Estimated by a model fitted to DFT

Crystal, Symmetry, Case, Theory, Remark, Result
zinc-blende GaAs, F-43m, Ag in place of one Ga atom next to C at an As site, ML-HSE06, -, stabilization energy of the pair in Ag_Ga(0) + C_As(-1) + h⁺ → Ag_Ga–C_As(0) 0.02 eV
cubic BN, -, P-on-B substitution and Re occupying one B site side by side, estimated HSE06, -, complex binding energy with E_F at the valence band's top -2.52 eV
HfZrO4, Pc, "Ge atom occupying a Zr site beside F on the O site, an ordered alloy", ML-predicted HSE06, -, binding energy (positive if they attract) (F_O(+1) + Ge_Zr(0) → F_O–Ge_Zr(+1)) 0.29 eV
quartz-type GeO2, -, calcium substituting for germanium paired with sulfur in place of one oxygen atom, surrogate HSE06, shallow levels aren't counted, energy of the +3/+2 transition above the valence band top 0.95 eV